{"compound": "SrIrPt", "space_group": "Imma", "method": "ML-r2SCAN", "DOS at EF [per eV per atom]": 0.50}
{"compound": "CaLaAuP", "space_group": "I-42m", "method": "ML-r2SCAN", "DOS at EF [per eV per atom]": 0.53}
{"compound": "Sr₄NbAsS₄", "space_group": "R3m", "method": "ML-r2SCAN+rVV10", "DOS at EF [per eV per atom]": 0.19}
{"compound": "LaMn₂CoS₇", "space_group": "R3m", "method": "ML-r2SCAN+rVV10", "DOS at EF [per eV per atom]": 0.19}
{"compound": "CaAu₂Ba₄", "space_group": "Cmmm", "method": "ML-r2SCAN+rVV10", "DOS at EF [per eV per atom]": 0.9}
{"compound": "U₂AlNi₁₄P₈", "space_group": "P312", "method": "ML-r2SCAN", "DOS at EF [per eV per atom]": 0.57}
{"compound": "SrLaZn₁₄AgPd₅", "space_group": "Pmm2", "method": "ML-r2SCAN", "DOS at EF [per eV per atom]": 0.37}
{"compound": "Ag₂Al₁₃", "space_group": "P-1", "method": "ML-r2SCAN", "DOS at EF [per eV per atom]": 0.35}